ML-r2SCAN+rVV10, from the Fermi surface predicts that Ba3 Br2 In2 Sn2 (space group P63/mmc, hexagonal) has a mean plasma frequency of 0.87 eV.
ML-DFT (r2SCAN) predicts that As2 Co1 Cr1 (space group I-42d, tetragonal) has a plasma frequency of 2.95 eV.
ML-DFT (r2SCAN) predicts that Ge8 H1 La8 Li1 N7 Ni7 (space group P1, triclinic) has a plasma frequency of 2.27 eV.
ML-DFT (r2SCAN) gives Pd1 Pt3 (space group Pm-3m, cubic) a plasma frequency of 7.45 eV.
ML-DFT (r2SCAN) predicts that Al9 Fe3 Sr2 (space group C2/c, monoclinic) has a plasma frequency of 2.21 eV.
ML-DFT (r2SCAN) gives Rh2 Se1 V1 (space group I4/m, tetragonal) a plasma frequency of 2.39 eV.
ML-r2SCAN+rVV10, from the Fermi surface gives Ba2 Cu1 Mn1 S8 V2 (space group P3m1, trigonal) a mean plasma frequency of 1.01 eV.
ML-DFT (r2SCAN) gives In2 Mo1 Pd1 Pt3 Yb1 (space group Cmcm, orthorhombic) a plasma frequency of 2.82 eV.
ML-DFT (r2SCAN) predicts that Ag2 La1 Zn1 (space group Cmcm, orthorhombic) has a plasma frequency of 3.99 eV.
ML-DFT (r2SCAN) predicts that Dy3 Mn1 O7 (space group Cmcm, orthorhombic) has a plasma energy in r2SCAN of 1.10 eV.
ML-DFT (r2SCAN) predicts that Au1 Ba1 Ni1 Zn1 (space group R3m, rhombohedral) has a plasma frequency of 4.22 eV.
ML-DFT (r2SCAN) predicts that Ba1 Hf1 In6 (space group P4/mmm, tetragonal) has a plasma frequency of 4.28 eV.
ML-DFT (r2SCAN) predicts that Ba1 Zn1 (space group Cmcm, orthorhombic) has a plasma frequency of 3.09 eV.
ML-DFT (r2SCAN) gives Ni1 Pt1 Rh1 Sn1 (space group Pmmm, orthorhombic) a plasma frequency of 3.60 eV.
ML-r2SCAN+rVV10 predicts that Ga3 P4 (space group Cm, monoclinic) has a plasma frequency of 2.88 eV.
ML-DFT (r2SCAN) predicts that Mg4Au7Sb6 (space group Im-3m) has a plasma frequency of 3.65 eV.
ML-DFT (r2SCAN) predicts that Mg2ZrRh (space group I4/mmm) has a plasma frequency of 3.67 eV.
ML-DFT (r2SCAN) predicts that Sr3Zn4Ge7 (space group Amm2) has a plasma frequency of 3.79 eV.
ML-DFT (r2SCAN) predicts that In5 Pd1 Rh4 (space group P4/mmm, tetragonal) has a plasma frequency of 4.70 eV.
ML-DFT (r2SCAN) predicts that Ti5Co3 (space group P4/mmm) has a plasma frequency of 3.57 eV.
ML-DFT (r2SCAN) gives Al6 Cu1 Os3 (space group P4/mmm, tetragonal) a plasma frequency of 3.93 eV.
ML-DFT (r2SCAN) predicts that C2 N1 P1 Sc4 (space group P4mm, tetragonal) has a plasma frequency of 3.54 eV.
ML-r2SCAN+rVV10 predicts that Rb6TcP4 (space group P63mc) has a plasma frequency of 0.70 eV.
ML-DFT (r2SCAN) predicts that Co1 Ni2 Ti1 (space group Cmcm, orthorhombic) has a plasma frequency of 2.90 eV.
ML-DFT (r2SCAN) gives Ga1 Nb14 V1 (space group P4/mmm, tetragonal) a plasma frequency of 4.65 eV.
ML-r2SCAN+rVV10 predicts that NaPb3O3 (space group F-43m) has a plasma frequency of 1.76 eV.
ML-DFT (r2SCAN) gives Cu2 Mg1 Rh1 (space group I-4m2, tetragonal) a plasma energy in r2SCAN of 5.36 eV.
ML-DFT (r2SCAN) predicts that Ir4 V3 (space group Pmm2, orthorhombic) has a plasma frequency of 3.50 eV.
ML-DFT (r2SCAN) predicts that Ag1 Au5 Ga2 Zn1 (space group P21212, orthorhombic) has a plasma frequency of 5.92 eV.
ML-DFT (r2SCAN) predicts that Ag1 Ca1 In2 (space group Cmcm, orthorhombic) has a plasma frequency of 4.46 eV.
ML-DFT (r2SCAN) gives Ga4 Pd4 Zr3 (space group Immm, orthorhombic) a plasma frequency of 3.53 eV.
ML-DFT (r2SCAN) predicts that Si7 Ti6 (space group R-3m, rhombohedral) has a plasma frequency of 2.52 eV.